Machine-learning estimates, not calculations

| formula | space group | case | method | migration barrier [eV] |
|---|---|---|---|---|
| zinc sulphide (ZnS) | F-43m | interstitial F (F(i)) diffusion, zinc-blende, q=-1 | surrogate r2SCAN | 1.2 |
| silicon (Si) | Fd-3m | vacancy-mediated Re diffusion on the Si sublattice, diamond-cubic, q=0 | estimated HSE06 | 2.04 |
| gallium(III) nitride (GaN) | P6_3mc | interstitial Mo (Mo(i)) diffusion, wurtzite, q=+1 | ML-predicted r2SCAN | 1.26 |
| MgO | Fm-3m | K migration by the vacancy mechanism, rock-salt, on Mg's site, paired with a vacancy of Mg, charge -3 | estimated HSE06 | 2.34 |
| boron arsenide (BAs) | F-43m | vacancy-mediated Be diffusion on the B sublattice, zinc-blende, q=-2 | estimated HSE06 | 3.48 |
| hafnia (HfO2) | P2_1/c | interstitial Ti (Ti(i)) diffusion, monoclinic, q=0 | ML-estimated r2SCAN | 2.67 |
| zinc(II) oxide (ZnO) | P6_3mc | interstitial Ba (Ba(i)) diffusion, wurtzite, q=+2 | ML-predicted HSE06 | 0.74 |
| titanium mononitride (TiN) | Fm-3m | vacancy-mediated Cl diffusion on the N sublattice, rock-salt | surrogate r2SCAN | 3.57 |